Surrogate-model predictions

ML-predicted HSE06 hybrid DFT predicts that Mg on Sn's site next to Na on Sn's site in α-SnO (P4/nmm) has a binding energy (Mg_Sn^0 + Na_Sn^- -> (Mg_Sn–Na_Sn)^-, energy cost of separating the pair) of 0.15 eV.
estimated HSE06 hybrid DFT gives a Sn vacancy paired with a substitutional S impurity at the O site in rutile tin dioxide (P4_2/mnm, no. 136) a binding energy (S_O^4+ + V_Sn^0 + h⁺ -> (S_O–V_Sn)^5+, energy cost of separating the pair) of 7.88 eV.
ML-estimated HSE06 hybrid DFT gives a substitutional Sc impurity at the Ti site paired with a substitutional K impurity at the Ti site in tetragonal strontium titanate (I4/mcm, no. 140) a binding energy (K_Ti^3- + Sc_Ti^- -> (K_Ti–Sc_Ti)^4-, energy cost of separating the pair) of -0.29 eV.
ML-predicted HSE06 hybrid DFT gives a substitutional Na impurity at the Zn site paired with a substitutional Fe impurity at the Zn site in zinc oxide a binding energy (Fe_Zn^0 + Na_Zn^- -> (Fe_Zn–Na_Zn)^-, energy cost of separating the pair) of 0.08 eV.
ML-HSE06 hybrid DFT predicts that the K interstitial paired with a substitutional As impurity at the Si site in 4H-silicon carbide has a binding energy (As_Si^+ + K_i^+ -> (As_Si–K_i)^2+, energy cost of separating the pair) of -0.44 eV.
ML-estimated HSE06 hybrid DFT gives the Li interstitial paired with a substitutional La impurity at the Ga site in gallium nitride a binding energy (Fermi energy at mid-gap, energy cost of separating the pair) of 0.19 eV.
ML-predicted HSE06 hybrid DFT gives the Co interstitial paired with a substitutional Be impurity at the Al site in aluminum arsenide a binding energy (Be_Al^- + Co_i^+ -> (Be_Al–Co_i)^0, energy cost of separating the pair) of 0.64 eV.
estimated HSE06 hybrid DFT predicts that an O self-interstitial paired with the Na interstitial in m-zirconia has a binding energy (Fermi level at the host's own trapped hole's level, energy cost of separating the pair) of -0.83 eV.
estimated HSE06 hybrid DFT predicts that N on Si's site next to interstitial Na in diamond cubic Si (Fd-3m) has a binding energy (neutral pair from neutral constituents, energy cost of separating the pair) of 1.38 eV.
ML-estimated HSE06 hybrid DFT predicts that Fe on Zr's site next to N on O's site in HfZrO4 (Pc) (an ordered alloy) has a binding energy (Fe_Zr^- + N_O^2+ -> (Fe_Zr–N_O)^+, energy cost of separating the pair) of 1.27 eV.
surrogate HSE06 hybrid DFT predicts that Na on Ga's site next to P on Ga's site in InGaZnO4 (P2/m) (an ordered alloy) has a binding energy (Na_Ga^2- + P_Ga^2+ -> (Na_Ga–P_Ga)^0, energy cost of separating the pair) of 1.76 eV.
ML-HSE06 hybrid DFT predicts that Ga on Si's site next to a vacancy of O in HfSiO4 (I41/amd) has a binding energy (Ga_Si^- + V_O^2- -> (Ga_Si–V_O)^3-, energy cost of separating the pair) of 0.13 eV.
ML-predicted HSE06 hybrid DFT gives In on Si's site next to Te on N's site in Si2N2O (Cmc21) a binding energy (neutral pair from neutral constituents, energy cost of separating the pair) of 5.56 eV.
estimated HSE06 hybrid DFT predicts that N on O's site next to Na on Si's site in alpha-quartz SiO2 (P3221) has a binding energy (N_O^0 + Na_Si^0 -> (N_O–Na_Si)^0, energy cost of separating the pair) of 3.61 eV.
estimated HSE06 hybrid DFT gives the Mn interstitial paired with a substitutional Cu impurity at the Hf site in monoclinic hafnium oxide (P2_1/c, no. 14) a binding energy (Cu_Hf^3- + Mn_i^+ -> (Cu_Hf–Mn_i)^2-, energy cost of separating the pair) of 2.23 eV.
ML-HSE06 hybrid DFT predicts that O on the La site paired with a substitutional Mo impurity at the Al site in rhombohedral perovskite lanthanum aluminate has a binding energy (Mo_Al^2+ + O_La^- -> (Mo_Al–O_La)^+, energy cost of separating the pair) of 1.45 eV.
ML-estimated HSE06 hybrid DFT predicts that the F interstitial paired with a substitutional Cu impurity at the In site in indium phosphide has a binding energy (Fermi energy at the valence band edge, energy cost of separating the pair) of 0.61 eV.
estimated HSE06 hybrid DFT gives the Li interstitial paired with a substitutional F impurity at the As site in gallium arsenide a binding energy (neutral pair from neutral constituents, energy cost of separating the pair) of 0.67 eV.
estimated HSE06 hybrid DFT gives the Cu–vacancy pair in germanium a binding energy (Fermi energy at mid-gap, energy cost of separating the pair) of 1.23 eV.
ML-predicted HSE06 hybrid DFT gives the Mn interstitial paired with a substitutional Cl impurity at the O site in theta-alumina a binding energy (neutral pair from neutral constituents, energy cost of separating the pair) of 1.23 eV.
ML-HSE06 hybrid DFT predicts that a substitutional Na impurity at the Ge site paired with a substitutional N impurity at the O site in alpha-quartz germanium dioxide (P3_121, no. 152) has a binding energy (N_O^0 + Na_Ge^- -> (N_O–Na_Ge)^-, energy cost of separating the pair) of 2.32 eV.
estimated HSE06 hybrid DFT gives a substitutional P impurity at the Al site paired with a substitutional I impurity at the N site in aluminum nitride a binding energy (Fermi energy at mid-gap, energy cost of separating the pair) of -0.94 eV.
ML-predicted HSE06 hybrid DFT gives the Mn interstitial paired with a substitutional Si impurity at the Y site in cubic yttrium oxide a binding energy (Si_Y^+ + Mn_i^+ -> (Si_Y–Mn_i)^2+, energy cost of separating the pair) of 0.96 eV.
estimated HSE06 hybrid DFT gives Ga on Ce's site next to a vacancy of Ce in ceria (CeO2) (Fm-3m) a binding energy (Ga_Ce^- + V_Ce^0 -> (Ga_Ce–V_Ce)^-, energy cost of separating the pair) of 0.79 eV.